# Predictions of a model fitted to DFT for materials that may not exist (not first-principles results)

When a Mg-on-Sc antisite (Mg_Sc) in magnesium scandium oxide MgSc2O4 (space group Fd-3m) is calculated with ML-r²SCAN with HSE06 band edges (remark: further charges may be stable), the (0/1−) defect level above the top of the valence band is 1.06 eV. We ran ML-DD-RSH-CAM on C on P's site in SrCaP2 (space group P-62m) (remark: further charges may be stable) and found that its (0/1−) defect level above the top of the valence band is 1.26 eV. We ran ML-DD-RSH-CAM on a substitutional Zr impurity at the Hf site (Zr_Hf) in perovskite CaHfS3 (remark: further charges may be stable) and found that its (0/1−) defect level above the top of the valence band is 2.50 eV. When Sc vacancy in Sr2Sc2Se5 (space group C2/c) is calculated with ML-r²SCAN with HSE06 band edges (remark: further charges may be stable), the (0/1−) defect level above the top of the valence band is 0.50 eV. We ran ML-r²SCAN with HSE06 band edges on a vacancy on the Cu sublattice (V_Cu) in copper niobium selenide Cu3NbSe4 (space group P-43m) (remark: further charges may be stable) and found that its (0/1−) defect level above the top of the valence band is 0.14 eV. We ran ML-DD-RSH-CAM on a substitutional Mg impurity at the In site (Mg_In) in indium gallium nitride InGa7N8 (space group Cm) (remark: further charges may be stable) and found that its (0/1−) defect level above the top of the valence band is 0.41 eV. We ran ML-r²SCAN+rVV10 with HSE06 band edges on a substitutional S impurity at the F site (S_F) in B2F6Te (space group C2) (remark: further charges may be stable) and found that its (0/1−) defect level above the top of the valence band is 1.25 eV. We ran ML-HSE06 on a N-on-Al antisite (N_Al) in lithium aluminum nitride Li3AlN2 (space group P2_1/c) (remark: further charges may be stable) and found that its (0/1−) defect level above the top of the valence band is 2.33 eV. When a substitutional Co impurity at the Se site (Co_Se) in Ge2SeTe (space group R3m) is calculated with ML-HSE06 (remark: further charges may be stable), the (0/1−) defect level above the top of the valence band is 0.06 eV. We ran ML-HSE06 on a substitutional Si impurity at the N site (Si_N) in strontium zinc nitride Sr2ZnN2 (space group I4/mmm) (remark: further charges may be stable) and found that its (0/1−) defect level above the top of the valence band is 1.14 eV. When As on Si's site in MgHgSi2P4 (space group I-4) is calculated with ML-r²SCAN with HSE06 band edges (remark: further charges may be stable), the (0/1−) defect level above the top of the valence band is 1.87 eV. When a vacancy on the Zn sublattice (V_Zn) in NiO5Sb2Zn (space group P2_1/c) is calculated with ML-HSE06 (remark: further charges may be stable), the (0/1−) defect level above the top of the valence band is 0.94 eV. When Rb vacancy in RbRhO2 (space group P63/mmc) is calculated with ML-r²SCAN with HSE06 band edges (remark: further charges may be stable), the (0/1−) defect level above the top of the valence band is 0.61 eV. We ran ML-HSE06 on a substitutional N impurity at the O site (N_O) in beryllium aluminum titanium oxide BeAlTiO4 (space group Pnma) (remark: further charges may be stable) and found that its (0/1−) defect level above the top of the valence band is 0.85 eV. We ran ML-DD-RSH-CAM on Be on B's site in RbNbB2O6 (space group Pmn21) (remark: further charges may be stable) and found that its (0/1−) defect level above the top of the valence band is 2.70 eV. We ran ML-r²SCAN with HSE06 band edges on Be on B's site in BaAl(BO3)F2 (space group P-62c) (remark: further charges may be stable) and found that its (0/1−) defect level above the top of the valence band is 2.02 eV.